Formula	Space group	Method	Result
half-Heusler TmNiSb	-	ML-DFT (r2SCAN)	electronic permittivity 17
P2O5	P2_12_12_1	ML-hybrid DFT (HSE06)	electronic permittivity 2.5
SiTe4O4F20	I-4	ML-DFT (r2SCAN)	electronic permittivity by r2SCAN 2.1
SrZnGa2S5 (strontium zinc gallium sulfide)	P1	ML-r²SCAN and r²SCAN+rVV10	electronic permittivity 5.1